Hg2AgTlS4 (I-42m)
functional: ML-r2SCAN
bulk-to-shear modulus ratio: 4.50

Cl2FRh (Immm, no. 71)
functional: ML-HSE06
estimated lowest direct bandgap: 2.80 eV